{"formula": "tetragonal Pb₂ZrTiO₆(110) [perovskite (100)] covered by rhombohedral KYS₂(10-14)", "xc": "ML-r2SCAN+rVV10 with HSE06 band edges", "valence-band edge of KYS₂ above that of Pb₂ZrTiO₆ [eV]": 0.91}
{"formula": "P-3m1 SnSe2(0001) on Pnma TlF3(010)", "xc": "ML-r2SCAN+rVV10 with HSE06 band edges", "valence-band edge of SnSe₂ above that of TlF₃ [eV]": 3.38}
{"formula": "cuprite Cu₂O(110) covered by trigonal La₂O₃(0001)", "xc": "ML-r2SCAN+rVV10 with HSE06 band edges", "valence-band edge of La₂O₃ above that of Cu₂O [eV]": -1.87}
{"formula": "orthorhombic BaCeO₃(010) covered by cubic PbS(100)", "xc": "ML-r2SCAN+rVV10 with HSE06 band edges", "valence-band edge of PbS above that of BaCeO₃ [eV]": 2.25}
{"formula": "tetragonal InGaSb₂(001) [zincblende (100)] covered by hexagonal MnTe(10-12)", "xc": "ML-r2SCAN+rVV10 with HSE06 band edges", "valence-band edge of MnTe above that of InGaSb₂ [eV]": -0.38}
{"formula": "orthorhombic P(010) covered by K2NiF4-type Ba₂ZrS₄(001)", "xc": "ML-r2SCAN+rVV10 with HSE06 band edges", "valence-band edge of Ba₂ZrS₄ above that of P [eV]": -0.79}
{"formula": "6H SiC(0001)A covered by hexagonal MgTe(11-20), fit 2", "xc": "ML-r2SCAN+rVV10 with HSE06 band edges", "valence-band edge of MgTe above that of SiC [eV]": 0.28}
{"formula": "Pmmn CrSBr(001) on Fdd2 Au2O3(110)", "xc": "ML-r2SCAN+rVV10 with HSE06 band edges", "valence-band edge of CrSBr above that of Au₂O₃ [eV]": -0.18}
{"formula": "monoclinic Nb₂O₅(100) covered by cubic AlAs(100)", "xc": "ML-r2SCAN+rVV10 with HSE06 band edges", "valence-band edge of AlAs above that of Nb₂O₅ [eV]": 3.33}
{"formula": "cubic AlP(110) covered by cubic Na₂Se(111)", "xc": "ML-r2SCAN+rVV10 with HSE06 band edges", "valence-band edge of Na₂Se above that of AlP [eV]": 0.52}
{"formula": "rhombohedral Al₂O₃(01-12) covered by hexagonal MgTe(11-20)", "xc": "ML-r2SCAN+rVV10 with HSE06 band edges", "valence-band edge of MgTe above that of Al₂O₃ [eV]": 3.24}
{"formula": "tetragonal Ba₂ZrO₄(001) covered by monoclinic HfS₃(001)", "xc": "ML-r2SCAN+rVV10 with HSE06 band edges", "valence-band edge of HfS₃ above that of Ba₂ZrO₄ [eV]": -0.98}